Machine-learning estimates, not calculations

I4/mmm In(001) on Fm-3m HoTe(100)
functional: estimated r2SCAN+rVV10
work of separation: 1 J m⁻²

orthorhombic SrSn(001)/cubic V3Ge(110) stack
functional: estimated r2SCAN+rVV10
work of separation: 2.19 J m⁻²

TiAl(101) on TaN-ended TaN(0001) (ε-TaN structure)
functional: estimated r2SCAN+rVV10
remark: this method has passed no lab check, and failed one on pairs that react
work of separation: 3.44 J m⁻²

tetragonal MoSi2(110)/rhombohedral RbSmO2(10-14) stack
functional: estimated r2SCAN+rVV10
remark: this method failed a lab check: work of separation
work of separation: 0.96 J m⁻²

cubic ZrIr3(111)/delafossite PtCoO2(0001) stack
functional: estimated r2SCAN+rVV10
work of separation: 6.31 J m⁻²

P4/mmm MnPt(110) on P-3m1 TiTe2(0001)
functional: estimated r2SCAN+rVV10
work of separation: 1.35 J m⁻²

C2/m Ni3Sn4(20-1) on R-3m NaHoS2(0001)
functional: estimated r2SCAN+rVV10
remark: this method failed a lab check: work of separation
work of separation: 0.73 J m⁻²

cubic ZrB12(111)/hexagonal BaAgP(0001) stack
functional: estimated r2SCAN+rVV10
remark: this method failed a lab check: work of separation
work of separation: 1.33 J m⁻²

orthorhombic Fe3Al2Si4(010)/cubic Pd3Sn(111) stack
functional: estimated r2SCAN+rVV10
work of separation: 3 J m⁻²

F-43m InP(110) on I4/m Ba2CaWO6(101)
functional: estimated r2SCAN+rVV10
work of separation: 0.81 J m⁻²

orthorhombic BaPd(111)/α-BaCu2S2(100) stack
functional: estimated r2SCAN+rVV10
remark: this method failed a lab check: work of separation
work of separation: 1.84 J m⁻²

hexagonal TaSi2(10-10)/fcc Al(100) stack
functional: estimated r2SCAN+rVV10
work of separation: 2.77 J m⁻²

InSe(0001) (P-6m2)/tetragonal ZrO2(101) stack
functional: estimated r2SCAN+rVV10
work of separation: 0.29 J m⁻²

hexagonal Ta2AlC(0001)/trigonal SrMg2As2(0001) stack
functional: estimated r2SCAN+rVV10
remark: this method failed a lab check: work of separation
work of separation: 2.14 J m⁻²

P-3m1 PdTe2(0001) on P63/mmc MnTe(0001)
functional: estimated r2SCAN+rVV10
remark: this method failed a lab check: work of separation
work of separation: 0.53 J m⁻²

cubic GeTe(111)/cubic Cs2SnCl6(110) stack
functional: estimated r2SCAN+rVV10
work of separation: 0.18 J m⁻²

orthorhombic InVO4(011)/loellingite FeAs2(001) stack
functional: estimated r2SCAN+rVV10
work of separation: 1.47 J m⁻²

Pmc21 ScAlN2(100) [wurtzite (11-20)] on Cmce LaOS(110)
functional: estimated r2SCAN+rVV10
work of separation: 1.11 J m⁻²

tetragonal TiAlN2(001) [rock salt (100)]/orthorhombic FeSe2(001) stack
functional: estimated r2SCAN+rVV10
remark: this method failed a lab check: work of separation
work of separation: 1.96 J m⁻²

tetragonal Ti5Si4(001)/tetragonal LaOCl(001) stack
functional: estimated r2SCAN+rVV10
remark: this method failed a lab check: work of separation
work of separation: 0.69 J m⁻²

RuAl(110) bonded to Al-ended 312 MAX-type Ti3AlC2(0001)
functional: estimated r2SCAN+rVV10
remark: this method has passed no lab check, and failed one on pairs that react
work of separation: 4.07 J m⁻²

bcc Na(100)/L12 Ni3Si(111) stack
functional: estimated r2SCAN+rVV10
work of separation: 1.43 J m⁻²

cubic Mo3Ga(100)/hexagonal Nb3S4(10-10) stack
functional: estimated r2SCAN+rVV10
work of separation: 2.49 J m⁻²

P-6m2 MoC(10-10) on R-3m KErTe2(10-14)
functional: estimated r2SCAN+rVV10
remark: this method failed a lab check: work of separation
work of separation: 0.96 J m⁻²

trigonal MgCl2(0001)/hexagonal K3Sb(10-10) stack
functional: estimated r2SCAN+rVV10
work of separation: 0.17 J m⁻²

monoclinic Pd7Se2(10-1)/cubic KMgF3(100) stack
functional: estimated r2SCAN+rVV10
remark: this method failed a lab check: work of separation
work of separation: 0.53 J m⁻²

tetragonal Y2BiO2(103)/monoclinic ZrS3(001) stack
functional: estimated r2SCAN+rVV10
remark: this method failed a lab check: work of separation
work of separation: 0.59 J m⁻²

olivine-type Ca2GeO4(010)/monoclinic HfSe3(001) stack
functional: estimated r2SCAN+rVV10
work of separation: 0.34 J m⁻²

cubic SrS(100)/cubic AgBr(100) stack
functional: estimated r2SCAN+rVV10
work of separation: 0.97 J m⁻²

Al(001) bonded to andalusite-type Al2SiO5(001)
functional: estimated r2SCAN+rVV10
remark: this method failed a lab check: a work of adhesion's change between two substrates
work of separation: 0.84 J m⁻²

tetragonal CuAl2(101)/CdSb-type ZnAs(010) stack
functional: estimated r2SCAN+rVV10
remark: this method failed a lab check: work of separation
work of separation: 1.46 J m⁻²

hexagonal Mg(10-11)/L12 HfIr3(100) stack
functional: estimated r2SCAN+rVV10
work of separation: 3.86 J m⁻²